Task: estimate the ML-r2SCAN with HSE06's shift result for amorphous Zr50P50 oxide (remark: a learned potential made the glass; this method failed a lab check).
Answer: predicted band gap energy by the Tauc method 5.61 eV

Q: What does ML-r2SCAN with HSE06's shift give for amorphous germanium-tellurium-sulfur (31 at.% Ge, 20 at.% Te and 49 at.% S) (remark: a learned potential made the glass; this method failed a lab check)?
A: The predicted band gap energy by the Tauc method is 1.28 eV.

Task: estimate the ML-r2SCAN with HSE06's shift result for a-Ta22.2Bi5.5Al1.5W1.2O69.6 (remark: a learned potential made the glass; this method failed a lab check).
Answer: predicted band gap energy by the Tauc method 4.36 eV

Q: What does ML-r2SCAN with HSE06's shift give for a-Hf19.4Nb8.2Ta3.8O68.7 (remark: a learned potential made the glass; this method failed a lab check)?
A: The predicted band gap energy by the Tauc method is 4.39 eV.

Q: What does ML-r2SCAN with HSE06's shift give for a-La17.8Hf13.1Nb4.6O64.5 (remark: a learned potential made the glass; this method failed a lab check)?
A: The predicted band gap energy by the Tauc method is 4.75 eV.

Q: What does ML-r2SCAN with HSE06's shift give for amorphous germanium-antimony-selenium-sulfur (33 at.% Ge, 20 at.% Sb, 28 at.% Se and 19 at.% S) (remark: a learned potential made the glass; this method failed a lab check)?
A: The predicted band gap energy by the Tauc method is 0.79 eV.

Task: estimate the ML-r2SCAN with HSE06's shift result for amorphous Ni36Ge35Ba29 oxide (remark: a learned potential made the glass; this method failed a lab check).
Answer: predicted band gap energy by the Tauc method 4.28 eV

Q: What does ML-r2SCAN with HSE06's shift give for amorphous Hf74Ti18Cr8 oxide (remark: a learned potential made the glass; this method failed a lab check)?
A: The predicted band gap energy by the Tauc method is 4.15 eV.

Q: What does ML-r2SCAN with HSE06's shift give for amorphous zinc-germanium-tellurium (7 at.% Zn, 32 at.% Ge and 61 at.% Te) (remark: a learned potential made the glass; this method failed a lab check)?
A: The predicted band gap energy by the Tauc method is 0.50 eV.

Q: What does ML-r2SCAN with HSE06's shift give for a-Hf29.2Lu5.6Si2.6O43.8N18.8 (remark: a learned potential made the glass; this method failed a lab check)?
A: The predicted band gap energy by the Tauc method is 3.75 eV.

Task: estimate the ML-r2SCAN with HSE06's shift result for a-Al32.8Ge3.4W1.9O61.8 (remark: a learned potential made the glass; this method failed a lab check).
Answer: predicted band gap energy by the Tauc method 4.80 eV

Task: estimate the ML-r2SCAN with HSE06's shift result for amorphous arsenic-antimony-selenium-sulfur (38 at.% As, 38 at.% Sb, 10 at.% Se and 14 at.% S) (remark: a learned potential made the glass; this method failed a lab check).
Answer: predicted band gap energy by the Tauc method 0.55 eV

Task: estimate the ML-r2SCAN with HSE06's shift result for a-Nb23.4Sr9.1O67.5 (remark: a learned potential made the glass; this method failed a lab check).
Answer: predicted band gap energy by the Tauc method 4.42 eV

Task: estimate the ML-r2SCAN with HSE06's shift result for amorphous germanium-arsenic-tellurium-selenium (8 at.% Ge, 11 at.% As, 41 at.% Te and 40 at.% Se) (remark: a learned potential made the glass; this method failed a lab check).
Answer: predicted band gap energy by the Tauc method 0.93 eV

Q: What does ML-r2SCAN with HSE06's shift give for amorphous Y63Zr22La15 oxide (remark: a learned potential made the glass; this method failed a lab check)?
A: The predicted band gap energy by the Tauc method is 5.26 eV.

Q: What does ML-r2SCAN with HSE06's shift give for a-(Te0.84Si0.16)O2 (remark: a learned potential made the glass; this method failed a lab check)?
A: The predicted band gap energy by the Tauc method is 3.63 eV.

Task: estimate the ML-r2SCAN with HSE06's shift result for a-Ti21.6W9.7O61.1N7.6 (remark: a learned potential made the glass; this method failed a lab check).
Answer: predicted band gap energy by the Tauc method 3.56 eV

Q: What does ML-r2SCAN with HSE06's shift give for amorphous Ni30Mg27Zr27Si16 oxide (remark: a learned potential made the glass; this method failed a lab check)?
A: The predicted band gap energy by the Tauc method is 4.97 eV.

Task: estimate the ML-r2SCAN with HSE06's shift result for amorphous Ge14S38Se48 (remark: a learned potential made the glass; this method failed a lab check).
Answer: predicted band gap energy by the Tauc method 1.92 eV

Task: estimate the ML-r2SCAN with HSE06's shift result for a-Hf15.4Ca12.4Si9.7O62.5 (remark: a learned potential made the glass; this method failed a lab check).
Answer: predicted band gap energy by the Tauc method 5.86 eV

Task: estimate the ML-r2SCAN with HSE06's shift result for amorphous Si58Al27P15 oxide (remark: a learned potential made the glass; this method failed a lab check).
Answer: predicted band gap energy by the Tauc method 7.06 eV

Q: What does ML-r2SCAN with HSE06's shift give for a-Hf26.4Sc5.5Zr2.4O65.8 (remark: a learned potential made the glass; this method failed a lab check)?
A: The predicted band gap energy by the Tauc method is 5.40 eV.

Q: What does ML-r2SCAN with HSE06's shift give for a-Si30.4K5.8O63.8 (remark: a learned potential made the glass; this method failed a lab check)?
A: The predicted band gap energy by the Tauc method is 6.91 eV.

Task: estimate the ML-r2SCAN with HSE06's shift result for a-Hf23.6Al9.1Ba8.7O36.3N22.2 (remark: a learned potential made the glass; this method failed a lab check).
Answer: predicted band gap energy by the Tauc method 3.56 eV

Task: estimate the ML-r2SCAN with HSE06's shift result for a-Nb21.6La6.5Si2.8O69.2 (remark: a learned potential made the glass; this method failed a lab check).
Answer: predicted band gap energy by the Tauc method 4.35 eV

Q: What does ML-r2SCAN with HSE06's shift give for a-Ga30.5Zn6.2Al4.5O58.8 (remark: a learned potential made the glass; this method failed a lab check)?
A: The predicted band gap energy by the Tauc method is 3.30 eV.

Q: What does ML-r2SCAN with HSE06's shift give for a-Al35.1Ta3.5O61.4 (remark: a learned potential made the glass; this method failed a lab check)?
A: The predicted band gap energy by the Tauc method is 5.33 eV.

Q: What does ML-r2SCAN with HSE06's shift give for a-Si27.8P5.9Zn5.5O31N29.8 (remark: a learned potential made the glass; this method failed a lab check)?
A: The predicted band gap energy by the Tauc method is 4.65 eV.

Task: estimate the ML-r2SCAN with HSE06's shift result for amorphous As30Ge4Se44S22 (remark: a learned potential made the glass; this method failed a lab check).
Answer: predicted band gap energy by the Tauc method 1.76 eV

Task: estimate the ML-r2SCAN with HSE06's shift result for amorphous titanium-germanium-silicon-tellurium (15 at.% Ti, 9 at.% Ge, 36 at.% Si and 40 at.% Te) (remark: a learned potential made the glass; this method failed a lab check).
Answer: predicted band gap energy by the Tauc method 1.10 eV

Q: What does ML-r2SCAN with HSE06's shift give for a-Si22Y11.2Ta1.7O65.1 (remark: a learned potential made the glass; this method failed a lab check)?
A: The predicted band gap energy by the Tauc method is 6.00 eV.

Task: estimate the ML-r2SCAN with HSE06's shift result for a-Si28.2B5.2Al1O65.6 (remark: a learned potential made the glass; this method failed a lab check).
Answer: predicted band gap energy by the Tauc method 8.06 eV